Surrogate-model predictions

estimated DFT-HSE06 run on bixbyite Y2O3, In-Fe pair (In_Y–Fe_i) (remark: shallow levels aren't counted) finished: transition level above valence band (-1/-2) = 5.24 eV
estimated DFT-HSE06 run on bixbyite In2O3 (Ia-3), Sn on In's site next to interstitial N (remark: shallow levels aren't counted) finished: transition level above valence band (+2/+1) = 1.63 eV
ML-predicted DFT-HSE06 run on diamond-cubic Ge (Fd-3m), Ga on Ge's site next to Zn on Ge's site (remark: shallow levels aren't counted) finished: transition level above valence band (-1/-2) = 0.27 eV
surrogate DFT-HSE06 run on 4H-SiC (P6_3mc, hexagonal), Ti-Cu pair (Ti_Si–Cu_i) (remark: shallow levels aren't counted) finished: transition level above valence band (+1/0) = 2.4 eV
estimated DFT-HSE06 run on beta-Ga2O3, N-P pair (NO–PO) (remark: shallow levels aren't counted) finished: transition level above valence band (+4/+2) = 1.83 eV
ML-predicted DFT-HSE06 run on h-BN (P63/mmc), N on B's site next to Y on B's site (remark: shallow levels aren't counted) finished: transition level above valence band (+1/0) = 2.14 eV
estimated DFT-HSE06 run on diamond cubic Si, complex formed by H at an interstitial site and vanadium at an interstitial site (remark: shallow levels aren't counted) finished: transition level above valence band (+1/0) = 0.65 eV
ML-DFT-HSE06 run on 2H-MoS2 (P63/mmc), In on Mo's site next to N on S's site (remark: shallow levels aren't counted) finished: transition level above valence band (-2/-3) = 1.15 eV
estimated DFT-HSE06 run on alpha-quartz GeO2 (P3121), Nb on Ge's site next to Se on O's site (remark: shallow levels aren't counted) finished: transition level above valence band (+1/0) = 4.31 eV
ML-DFT-HSE06 run on wurtzite AlN, Cl-N pair (Cl_i–N_i) (remark: shallow levels aren't counted) finished: transition level above valence band (0/-2) = 4.05 eV
estimated DFT-HSE06 run on diamond (C), Be-Na pair (Be_C–Na_i) (remark: shallow levels aren't counted) finished: transition level above valence band (+1/0) = 0.56 eV
ML-DFT-HSE06 run on cubic Sc2O3 (Ia-3, cubic), Ge-N pair (Ge_Sc–N_i) (remark: shallow levels aren't counted) finished: transition level above valence band (+3/+2) = 1.51 eV
ML-estimated DFT-HSE06 run on monoclinic ZrO2 (P21/c), Ga on Zr's site next to interstitial Be (remark: shallow levels aren't counted) finished: transition level above valence band (+2/+1) = 0.25 eV
ML-estimated DFT-HSE06 run on InGaZnO4 (P2/m, monoclinic), Ge-W pair (GeZn–WGa), an ordered alloy (remark: shallow levels aren't counted) finished: transition level above valence band (+3/+2) = 2.84 eV
estimated DFT-HSE06 run on HfZrO4 (Pc, monoclinic), Al-Na pair (AlZr–NaHf), an ordered alloy (remark: shallow levels aren't counted) finished: transition level above valence band (-2/-4) = 2 eV
surrogate DFT-HSE06 run on hexagonal GaN, As-Hf pair (AsN–HfGa) (remark: shallow levels aren't counted) finished: transition level above valence band (+2/+1) = 0.04 eV